Output of a DFT surrogate for known or invented materials (not simulated directly):

ML-DFT-r2SCAN run on BiHg3 (P63/mmc, no. 194) finished: volume-normalised absorption cross-section of a small spherical particle in water over 700–1350 nm = 4.74 μm²/μm³
ML-DFT-r2SCAN run on AlCSbO6 (P42nm) finished: bandgap (r2SCAN, SOC not included) = 2.87 eV
ML-DFT-r2SCAN run on La2Ni3TiGa4 (P-4m2, no. 115) finished: elastic constant C33 = 129 GPa
ML-DFT-r2SCAN run on VHfMnGe (F-43m, no. 216) finished: spin polarization at the Fermi level = -43 %
ML-r2SCAN shifted to the HSE06 gap run on AgScSeS (P3m1, no. 156) finished: maximum theoretical PV efficiency for a 0.5-micrometer-thick absorber (direct absorption only) = 6.6 %
ML-DFT-r2SCAN run on CaLaPtIn (R3) finished: Poisson ratio = 0.351
ML-DFT-r2SCAN run on Sr2CrZrO6 (P21/c) finished: Poisson ratio = 0.271
ML-r2SCAN+rVV10 with HSE06 band edges run on PtO2 (100) [Pnnm] with a Na4OI2 (001) [I4/mmm] overlayer finished: conduction band offset ΔEc (positive if lower in PtO2) = 2.15 eV
ML-DFT-r2SCAN run on Sc5Co4In (P4/mmm, no. 123) finished: resistivity scaling figure of merit ρλ for the best axis = 17.0 ×10⁻¹⁶ Ω m²
ML-r2SCAN+U run on CaFeO(PO4) (Pnma) finished: vibrational Helmholtz energy A_vib at 100 K = 81.2 meV atom⁻¹
ML-DFT-r2SCAN run on CaPbZr2O6 (P-6c2, no. 188) finished: density = 6.28 g/cm^3
ML-r2SCAN with HSE06 band edges run on ScAl3 contact to AlAs (001) (remark: this method failed a lab check) finished: p-type barrier height = 1.37 eV
ML-r2SCAN with HSE06 band edges run on indium monoxide (I4/mmm, no. 139), interstitial H (H(i)), at the allowed chemical potentials that minimize its formation energy (remark: further charges may be stable) finished: defect formation energy of the +1 charge state for EF at the valence band edge = 0.25 eV
ML-r2SCAN+rVV10 run on Na2BaCaI6 (R3, no. 146) finished: energy spacing of the two uppermost valence bands = 0.003 eV
ML-DFT-r2SCAN run on Hf7SiO16 (F-43m, no. 216) finished: vibrational Helmholtz energy A_vib at 50 K = 73.0 meV atom⁻¹
ML-DFT-r2SCAN run on KBe4SbO7 (P63mc, no. 186) finished: maximum piezoelectric energy-harvesting figure of merit (FOM) = 0.18 GPa
ML-r2SCAN and r2SCAN+rVV10 run on Be3Cd9Fe2Se15S (P1, no. 1) finished: real part of the refractive index = 2.94
ML-DFT-r2SCAN run on SrIrPtSi2 (P4/nmm) finished: real part of the dielectric constant at a wavelength of 633 nm = -4.0
ML-DFT-r2SCAN run on Sr2AuSn3 (Cm, no. 8) finished: unscreened plasma energy of the conduction electrons = 3.08 eV
ML-r2SCAN+rVV10 run on Y3Mg2Sc3Bi6Se16 (R-3m, no. 166) finished: intensity reflection coefficient at 633 nm = 30.1 %
ML-DFT-r2SCAN run on Sc4CoCu (P4/mmm, no. 123) finished: intensity reflection coefficient at 650 nm = 51.0 %
ML-r2SCAN+rVV10 run on Cs4KBi4 (C2/m) finished: lowest bare plasma energy over all polarisations = 0.32 eV
ML-r2SCAN+U run on Ca6Zn3Fe6O23 (Pmma, no. 51) finished: average speed of sound = 4.39 km s⁻¹
ML-r2SCAN+U shifted to the HSE06 gap run on CrSO4 (P-421c, no. 114) finished: direct optical absorption coefficient α at λ = 589 nm = 0.0 per μm